Estimated by a model fitted to DFT

ML-r2SCAN+rVV10 predicts that LaPd3(100) (Pm-3m) on a Cd(0001) (P6_3/mmc) substrate has a work of separation of 2.6 J/m². ML-r2SCAN+rVV10 gives FePt(001) (P4/mmm) on a LaRu2(100) (Fd-3m) substrate a work of separation of 4.2 J/m². ML-r2SCAN+rVV10 gives Bi(0001) on Al2O3(11−20) (corundum structure) (remark: this method failed a lab check: a work of adhesion's change between two substrates) a work of separation of 0.4 J/m². ML-r2SCAN+rVV10 gives Fm-3m Al(110) on P63/mmc NbSe2(0001) a work of separation of 1.1 J/m². ML-r2SCAN+rVV10 predicts that PtSn2(110) (Fm-3m) on a MgAu(110) (Pm-3m) substrate has a work of separation of 1.7 J/m². ML-r2SCAN+rVV10 gives Zr5Al3C(10-11) (P6_3/mcm) on a Hf5Ge3(10-11) (P6_3/mcm) substrate a work of separation of 3.9 J/m². ML-r2SCAN+rVV10 gives YbSi2(10-11) (P6/mmm) on a Co2MnSi(110) (Fm-3m) substrate a work of separation of 3.1 J/m². ML-r2SCAN+rVV10 predicts that Bi2Ir2O7(110) (Fd-3m) on a BaMoO3(110) (Pm-3m) substrate has a work of separation of 3 J/m². ML-r2SCAN+rVV10 gives the interface between Rh(001) and LaB6(111) (remark: this method has passed no lab check, and failed one on pairs that react) a work of separation of 3.4 J/m². ML-r2SCAN+rVV10 gives Pd(001) on BeO(10−10) (wurtzite structure) (remark: this method failed a lab check: a work of adhesion's change between two substrates) a work of separation of 0.9 J/m². ML-r2SCAN+rVV10 gives ThNi2(0001) (P6/mmm) on a ZrO2(110) (Fm-3m) substrate (remark: this method failed a lab check: work of separation) a work of separation of 2 J/m². ML-r2SCAN+rVV10 predicts that Ni3N(10-11) (P6_322) on a RbYS2(10-14) (R-3m) substrate (remark: this method failed a lab check: work of separation) has a work of separation of 1.3 J/m². ML-r2SCAN+rVV10 predicts that Fd-3m ZnAl2O4(110) on Cc BiScO3(010) has a work of separation of 2.2 J/m². ML-r2SCAN+rVV10 predicts that Sr3Ti2O7(001) (I4/mmm) on a BiCuS2(001) (Pnma) substrate has a work of separation of 0.5 J/m². ML-r2SCAN+rVV10 gives BiCuS2(001) (Pnma) on a LaCuOSe(102) (P4/nmm) substrate a work of separation of 0.7 J/m². ML-r2SCAN+rVV10 gives In(101) on SrO-ended SrTiO3(001) (cubic perovskite structure) (remark: this method failed a lab check: a work of adhesion's change between two substrates) a work of separation of 0.6 J/m².